Approximate values from a learned model for real and hypothetical materials.

Calculations on orthorhombic Ti2 Zn1 (Fmmm, No. 69) with ML-DFT (r2SCAN) yield an interconnect figure of merit ρλ of 13.3 ×10⁻¹⁶ Ω m².